Meanwhile, the ML-estimated refractive index n of K3CuBr5 is 1.78. Meanwhile, the ML-estimated refractive index n of Bi$_{2}$HfK$_{2}$Br$_{12}$ is 2.08. Meanwhile, the ML-estimated refractive index n of Zn$_{2}$SeI$_{2}$O$_{3}$ is 1.86. Meanwhile, the ML-estimated refractive index n of Pb3Cr2(GeO4)3 is 2.14.